Estimates, from a fitted model

Each compound, then its ML-estimated band-gap energy [eV]
LiAl0.98Mg0.02B14, 1.78
Ba3ZnSb2S9, 2.19
NaTbO2, 5.56
Ba2La2ZrO7, 4.77
cubic Rb0.94Cs0.06Cl (Fm-3m), 8.25
CeFeO3, 1.72
Rh2(SeO4)3, 2.23
BaSrAs1.7P0.3O7, 5.01